Estimates from a network trained on simulations for known or invented materials.

formula	symmetry	system	method	remark	result
non-crystalline 69.5In2O3-25.4SnO2-5.1SiO2 (mol%)	-	-	ML-r2SCAN+rVV10	a learned potential made the glass	Young's modulus 110 GPa
In0.0625Al0.625Ga0.3125N/GaN interface, (10−10) orientation, at the in-plane lattice constant of GaN	-	-	ML-HSE06 + spin-orbit coupling	this method failed a lab check	hole barrier from the first layer into the second -0.33 eV
Ge3P4	P-43m, No. 215	(111) facet	ML-r2SCAN+rVV10	-	ionization potential 5.31 eV
Y6Ge3TeS2	C2/m, No. 12	-	ML-DFT-HSE06	-	estimated band gap 0.00 eV
BPNO2	Cc, No. 9	(010) facet	ML-DFT-r2SCAN	-	ionization potential 7.29 eV
ErCuS2	Pnma	Mg on Er's site	ML-DD-RSH-CAM	further charges may be stable; 4f levels left out	transition level above valence band (+1/0) 0.25 eV
SrPtIn2	Cmcm, No. 63	-	ML-DFT-r2SCAN	-	mean linear thermal expansion at 300 K 15.5 ppm/K
amorphous SiO2/HfO2 with a mixed-oxide dipole layer (75% Sm, 25% Dy)	-	-	ML-DFT-r2SCAN	a learned potential made the glass; this method failed a lab check; the HfO2 is largely crystalline	threshold shift -0.474 V
MgGa2Hf2S8	P-3m1, No. 164	-	ML-r2SCAN+rVV10	-	bulk modulus 40.2 GPa
GaMg3	Cmcm, No. 63	(110) facet	ML-DFT-r2SCAN	-	work function 3.72 eV
Ga2Ge4AsOs3Au	C2, No. 5	-	ML-DFT-r2SCAN	-	hole mass 0.49 m_e
YTiIr6CN	P3m1, No. 156	(0001) facet	an ML model of the study of adsorption in HSE06 (starting from r2SCAN's structures)	-	adsorption energy of H by HSE06 -1.00 eV
CsHg3Br7	C2/m	Br migration by the interstitial mechanism, charge: -1, path: the easiest	ML-HSE06 on a learned potential's paths	-	migration barrier 0.41 eV
Ba2LaPtO6	P21/c, No. 14	-	ML-r2SCAN+U	-	estimated band gap 0.00 eV
CaO (001) covered by Mo (110)	-	-	ML-r2SCAN+rVV10 with HSE06 band edges	-	electron barrier 2.04 eV
HfSn on Ga2AsSb (001)	-	-	ML-r2SCAN with HSE06 band edges	this method failed a lab check	electron barrier 0.04 eV
Zr4Ta3Ti9Nb4	C2/m, No. 12	-	ML-DFT-r2SCAN	-	mean linear thermal expansion at 300 K 7.5 ppm/K
non-crystalline 48.1In2O3-38.5HfO2-13.3SrO (mol%)	-	-	ML-r2SCAN with HSE06's shift	a learned potential made the glass; this method failed a lab check	estimated Tauc gap 2.98 eV
MoAlGe	Fdd2, No. 43	-	ML-DFT-r2SCAN	-	plasma frequency 3.20 eV
RhCuIn4	P4/mmm	-	ML-DFT-r2SCAN	-	plasma frequency 7.10 eV
non-crystalline Si25C5N45H25 (ρ = 2.279 g/cm³)	-	-	ML-DFT-r2SCAN	a learned potential made the glass	static dielectric constant 5.75
BiAl0.25Lu0.75O3/K0.5Na0.5SbO3 on PbSnO3(001)	-	-	an ML model of a dielectric-dependent hybrid + spin-orbit coupling	this method failed a lab check	electron barrier from the first layer into the second -2.76 eV
Rb2PuI2F4	C2/m	-	ML-r2SCAN+rVV10	-	hole mass 2.76 m_e
amorphous Ge23Si4Te62Se11	-	-	ML-DFT-HSE06	a learned potential made the glass	estimated gap without tail states 1.38 eV